BL CoI by ML-r2SCAN+rVV10 (remark: this method failed a lab check) => separation work 0.259 J/m^2
BL Ni5AlTe2 by ML-r2SCAN+rVV10 (remark: this method failed a lab check) => separation work 0.397 J/m^2
BL NbS2I2 by ML-r2SCAN+rVV10 (remark: this method failed a lab check) => separation work 0.225 J/m^2
BL NbMoS4 by ML-r2SCAN+rVV10 (remark: this method failed a lab check) => separation work 0.379 J/m^2
CuBiP2Se6 homobilayer (parent space group 148) by ML-r2SCAN+rVV10 (remark: this method failed a lab check) => separation work 0.271 J/m^2
BL PbO by ML-r2SCAN+rVV10 (remark: this method failed a lab check) => separation work 0.352 J/m^2
bilayer HgMnAsBr by ML-r2SCAN+rVV10 (remark: this method failed a lab check) => separation work 0.298 J/m^2
bilayer WAg2S4 by ML-r2SCAN+rVV10 (remark: this method failed a lab check) => separation work 0.235 J/m^2
BL Sr(OH)2 by ML-r2SCAN+rVV10 (remark: this method failed a lab check) => separation work 0.477 J/m^2
BL YTe2Se by ML-r2SCAN+rVV10 (remark: this method failed a lab check) => separation work 0.387 J/m^2
bilayer MnCoTe4 by ML-r2SCAN+rVV10 (remark: this method failed a lab check) => separation work 0.512 J/m^2
BL VI2 by ML-r2SCAN+rVV10 (remark: this method failed a lab check) => separation work 0.206 J/m^2